These calculated values have been blurred a little, so none is exact

Q: What does approximate HSE06 give for In on Hf's site next to Sc on Hf's site in monoclinic HfO2?
A: The energy of the 0/-1 transition above the valence band top is 0.39 eV.